Surrogate-model predictions

{"formula": "cubic Pd3Sn(111)/cubic RhSi(100)", "xc": "surrogate r2SCAN+rVV10", "interfacial work of separation [J/m2]": 2.81}
{"formula": "1T-PtTe2(0001)/tetragonal TiAl3(101)", "xc": "surrogate r2SCAN+rVV10", "interfacial work of separation [J/m2]": 1.51}
{"formula": "Fm-3m Al(111) on P21/c LaTaO4(001)", "xc": "surrogate r2SCAN+rVV10", "remark": "this method failed a lab check: work of separation", "interfacial work of separation [J/m2]": 0.76}
{"formula": "β-Mn-type Mo3Al2C(100)/B32 LiGa(100)", "xc": "surrogate r2SCAN+rVV10", "interfacial work of separation [J/m2]": 3}
{"formula": "tetragonal Ag2BaGeS4(001)/cubic CdTe(110)", "xc": "surrogate r2SCAN+rVV10", "interfacial work of separation [J/m2]": 0.4}
{"formula": "Pb(001)/MnP-type IrSi(011)", "xc": "surrogate r2SCAN+rVV10", "remark": "this method has passed no lab check, and failed one on pairs that react", "interfacial work of separation [J/m2]": 1.5}
{"formula": "K(110)/γ-LiAlO2-type LiAlO2(100)", "xc": "surrogate r2SCAN+rVV10", "remark": "this method failed a lab check: a work of adhesion's change between two substrates", "interfacial work of separation [J/m2]": 0.31}
{"formula": "inverse perovskite Ti3AlN(100)/cubic Cu3Au(110)", "xc": "surrogate r2SCAN+rVV10", "interfacial work of separation [J/m2]": 3.08}
{"formula": "cubic TmAu(111)/monoclinic TiS3(001)", "xc": "surrogate r2SCAN+rVV10", "remark": "this method failed a lab check: work of separation", "interfacial work of separation [J/m2]": 2.62}
{"formula": "tetragonal Ta2Ni(110)/tetragonal CoGa3(111)", "xc": "surrogate r2SCAN+rVV10", "interfacial work of separation [J/m2]": 4.1}
{"formula": "I41/amd Mo2N(001) on Pm-3m TmAu(111)", "xc": "surrogate r2SCAN+rVV10", "interfacial work of separation [J/m2]": 2.89}
{"formula": "rhombohedral Ti5Al2C3(0001)/rhombohedral NaRhO2(0001)", "xc": "surrogate r2SCAN+rVV10", "remark": "this method failed a lab check: work of separation", "interfacial work of separation [J/m2]": 0.91}
{"formula": "Pmmn Cu3Sn(100) on Fm-3m Rh2P(110)", "xc": "surrogate r2SCAN+rVV10", "interfacial work of separation [J/m2]": 2.81}
{"formula": "orthorhombic ZrGe2(021)/rhombohedral SrSn2As2(0001)", "xc": "surrogate r2SCAN+rVV10", "interfacial work of separation [J/m2]": 0.77}
{"formula": "cubic FeNi3(110)/cubic Ca(110)", "xc": "surrogate r2SCAN+rVV10", "interfacial work of separation [J/m2]": 2.78}
{"formula": "antifluorite Rh2P(110)/monoclinic Cu2GeSe3(010)", "xc": "surrogate r2SCAN+rVV10", "remark": "this method failed a lab check: work of separation", "interfacial work of separation [J/m2]": 1.91}